Estimates for ideal, clean interfaces

the P63/mmc Re(0001)/Pm-3n Nb3Au(111) interface was studied in ML-r²SCAN+rVV10, where its work of separation W_sep equals 4.47 J m-2.